{"compound": "ZrCo₅B₂", "space_group": "Immm", "method": "ML-DFT-r2SCAN", "plasma frequency [eV]": 3.4}
{"compound": "Ti₂IrSi", "space_group": "P2₁/m", "method": "ML-DFT-r2SCAN", "plasma frequency [eV]": 3.4}
{"compound": "CaPd2NbO8", "space_group": "Cmmm", "method": "ML-DFT-r2SCAN", "plasma frequency [eV]": 1.7}
{"compound": "MgCoRhAs", "space_group": "Cm", "method": "ML-DFT-r2SCAN", "plasma frequency [eV]": 3.1}